ML estimates for materials that may not exist:

ML-r2SCAN+rVV10 run on monoclinic Lu2WO6(100) deposited on tetragonal TiAl3(101), coincidence cell 2 (remark: this method failed a lab check) finished: W_sep = 2.10 J/m2
an ML model of a dielectric-dependent hybrid + spin-orbit coupling run on BiInO3–BaxPb1−xTiO3 (x = 0.5) heterointerface grown on LaAl0.75In0.25O3(001) (remark: this method failed a lab check) finished: conduction band offset Ec(second layer) − Ec(first layer) = -1.02 eV
ML-r²SCAN run on CoNi3In8 [Pm-3m] finished: resistivity ρ at 300 K = 7.7 μΩ-cm
ML-HSE run on CdSe [P63mc], Cd on Se's site (remark: further charges may be stable) finished: (1+/0) defect level above the top of the valence band = 1.43 eV
ML-r²SCAN run on Mg4ZnS5 [P21, #4] finished: bulk modulus B0 = 62 GPa
ML-HSE run on CsTl2PaO4 [C2/m, #12] finished: predicted bandgap = 2.94 eV
ML-r²SCAN run on Ba(AsF6)F [P-1] (remark: without LO-TO splitting) finished: highest-frequency Γ mode without LO–TO splitting = 714 cm-1
ML-r²SCAN run on Pb3V2O8 [P21/c] finished: electronic contribution to the dielectric constant = 4.82
ML-r²SCAN run on bcc elemental tantalum, dilute limit of Mg doping finished: impurity solution energy relative to its pure element = 1.17 eV
ML-r²SCAN run on Mg3Be2Zn4P6 [P-3c1, #165] finished: conduction-band effective mass = 0.37 m_0
ML-r²SCAN run on Ca2YScRh2O8 [P4212, #90] finished: static k value = 12.9
ML-r2SCAN+rVV10 run on single-layer Bi2Se3/Sb(01-12) interface finished: rigid work of separation = 0.34 J/m2
ML-r2SCAN+rVV10 run on amorphous Ga2O3–In2O3–TiO2–SiO2 (30.8 mol% Ga2O3, 23.1 mol% In2O3, 30.8 mol% TiO2, 15.4 mol% SiO2) (remark: a learned potential made the glass) finished: formation energy E_f = -2.32 eV atom⁻¹
ML-r2SCAN+rVV10 run on Zn5Te3Se2 [P21, #4], neutral Se monovacancy, Se-rich limit finished: formation enthalpy = 3.79 eV
ML-r2SCAN+rVV10 run on In3BiTeO [Cc, #9] finished: predicted bandgap = 0.00 eV
ML-r²SCAN run on Ti2WO6 [P42/mnm, #136], (211) face finished: E_surf = 1.15 J/m2